{"formula": "BaZr2Ni2", "sg": "P4/nmm", "xc": "ML-DFT-r2SCAN", "real relative permittivity (n² − k²) at 633 nm": 1}
{"formula": "Rb2Mo3O9(TeO3)", "sg": "#173", "xc": "ML-DFT-r2SCAN", "longitudinal g_max [mV m/N]": 231}